Estimates for ideal, clean interfaces

Fm$\bar{3}$m Pb (111) covered by P6$_{3}$/mmc PtSn (10$\bar{1}$0); ML-predicted r2SCAN+rVV10; ideal work of separation: 1.4 J m⁻²
Fd$\bar{3}$m Pd$_{13}$Te$_{3}$ (100) covered by P4/mmm TiAlN$_{2}$ (001) [rock salt (100)]; ML-predicted r2SCAN+rVV10; ideal work of separation: 2.6 J m⁻²
P6$_{3}$/mmc Re (0001) covered by P6/mmm ThNi$_{2}$ (10$\bar{1}$1); ML-predicted r2SCAN+rVV10; ideal work of separation: 4.1 J m⁻²
Pnna GeAsSe (001) covered by Fm$\bar{3}$m SrSe (100); ML-predicted r2SCAN+rVV10; ideal work of separation: 0.3 J m⁻²